Estimated by a model fitted to DFT

crystal & symmetry & case & theory & result \\
\hline
Si2N2O & Cmc21 & complex of substitutional sulfur on the oxygen sublattice and silicon substituting for oxygen & estimated HSE06 & complex binding energy, S_O(0) + Si_O(-1) → S_O–Si_O(-1) 0.46 eV \\
Y2O3 & - & Cd_int with charge 0, bixbyite & ML-r2SCAN & migration barrier 0.64 eV \\
garnet Y3Al5O12 & - & interstitial S atom in charge state +2 & ML-estimated HSE06 & migration barrier 1.53 eV \\
bulk 2H-MoS2 & - & nearest-neighbour configuration of Sc occupying one Mo site and C substituting for S & estimated HSE06 & binding energy (positive if they attract) (C_S(0) + Sc_Mo(-1) + h⁺ → C_S–Sc_Mo(0)) 0.67 eV \\